Q: What does ML-DFT-HSE06 give for Ca8Mn3C8 in C2/m?
A: The estimated bandgap is 0.00 eV.

Q: What does ML-DFT-HSE06 give for TiZr2Se4 in No. 74?
A: The estimated bandgap is 0.00 eV.

Task: estimate the ML-DFT-HSE06 result for HoPu2Cu3P4S16 in No. 139 (remark: 4f levels left out).
Answer: estimated bandgap 2.17 eV

Q: What does ML-DFT-HSE06 give for Cs2ReF6 in No. 225?
A: The estimated bandgap is 4.29 eV.

Q: What does ML-DD-r²SCANH with spin-orbit coupling give for MnP4Pd3O14 in No. 142?
A: The estimated bandgap is 3.26 eV.

Q: What does ML-DFT-HSE06 give for NiH36C16N14 in No. 2?
A: The estimated bandgap is 3.85 eV.

Q: What does ML-DD-r²SCANH with spin-orbit coupling give for Na3In2RhO6 in C2/m?
A: The estimated bandgap is 4.18 eV.

Q: What does ML-DFT-HSE06 give for Li5Cu3Ti3GeO12 in No. 2?
A: The estimated bandgap is 2.94 eV.